Estimates from a network trained on simulations for known or invented materials.

With ML-HSE06 + spin-orbit coupling, we obtain for the interface of In0.5625Al0.125Ga0.3125As with Al0.5In0.5As, strained to In0.375Ga0.625As (001) (remark: this method failed a lab check) a band offset CBM(In0.5Al0.5As) − CBM(In0.5625Al0.125Ga0.3125As) of 0.43 eV.

With ML-HSE06 + spin-orbit coupling, we obtain for Hg0.3125Mg0.6875Se/GaAs0.5Sb0.5 on Ge(110) (remark: this method failed a lab check) a band offset CBM(GaAs0.5Sb0.5) − CBM(Hg0.3125Mg0.6875Se) of 0.41 eV.

Calculations on Hg0.25Zn0.75Se0.9375Te0.0625/In0.5625Al0.375Ga0.0625As on InAs(001) with ML-HSE06 + spin-orbit coupling (remark: this method failed a lab check) yield a band offset CBM(In0.5625Al0.375Ga0.0625As) − CBM(Hg0.25Zn0.75Se0.9375Te0.0625) of 0.16 eV.

With ML-HSE06 + spin-orbit coupling, we obtain for GaAs0.8125P0.1875/Al0.875Ga0.125As on GaAs(001) (remark: this method failed a lab check) a band offset CBM(Al0.875Ga0.125As) − CBM(GaAs0.8125P0.1875) of 0.05 eV.

Calculations on the interface of Zn0.5Mg0.5S0.375Se0.625 with Ga0.3125Al0.6875As, strained to GaAs (110) with ML-HSE06 + spin-orbit coupling (remark: this method failed a lab check) yield a band offset CBM(Al0.6875Ga0.3125As) − CBM(Zn0.5Mg0.5S0.375Se0.625) of 0.17 eV.

Calculations on the interface of In0.4375Al0.5625As0.75Sb0.25 with Ga0.6875In0.3125As, strained to InP (001) with ML-HSE06 + spin-orbit coupling (remark: this method failed a lab check) yield a band offset CBM(In0.3125Ga0.6875As) − CBM(In0.4375Al0.5625As0.75Sb0.25) of -0.62 eV.

With ML-HSE06 + spin-orbit coupling, we obtain for the interface of In0.75Ga0.25As0.5625P0.4375 with InP, strained to InP (110) (remark: this method failed a lab check) a band offset CBM(InP) − CBM(In0.75Ga0.25As0.5625P0.4375) of 0.20 eV.

Calculations on the interface of GaSb with In0.3125Al0.6875As0.9375P0.0625, strained to AlP0.25Sb0.75 (001) with ML-HSE06 + spin-orbit coupling (remark: this method failed a lab check) yield a band offset CBM(In0.3125Al0.6875As0.9375P0.0625) − CBM(GaSb) of -0.12 eV.

With ML-HSE06 + spin-orbit coupling, we obtain for the interface of GaAs with Ge0.90625Si0.09375, strained to ZnSe (110) (remark: this method failed a lab check) a band offset CBM(Si0.09375Ge0.90625) − CBM(GaAs) of -0.01 eV.

Calculations on the interface of Mg0.8125Cd0.1875S with In0.5Al0.25Ga0.25P, strained to GaAs (001) with ML-HSE06 + spin-orbit coupling (remark: this method failed a lab check) yield a band offset CBM(In0.5Al0.25Ga0.25P) − CBM(Cd0.1875Mg0.8125S) of 0.03 eV.

Calculations on the interface of Cd0.8125Zn0.1875S with Al0.9375In0.0625As, strained to InP (001) with ML-HSE06 + spin-orbit coupling (remark: this method failed a lab check) yield a band offset CBM(In0.0625Al0.9375As) − CBM(Zn0.1875Cd0.8125S) of 0.66 eV.

With ML-HSE06 + spin-orbit coupling, we obtain for the interface of Ge with In0.375Al0.625As0.5625Sb0.4375, strained to Si0.75Ge0.25 (110) (remark: this method failed a lab check) a band offset CBM(In0.375Al0.625As0.5625Sb0.4375) − CBM(Ge) of -0.26 eV.